Estimates from a network trained on simulations for materials that may not exist.

GaAs0.6875P0.3125/Hg0.25Mg0.75S on InP(001); ML-HSE06 + SOC; predicted band gap of GaAs₀.₆₈₇₅P₀.₃₁₂₅ 0.84 eV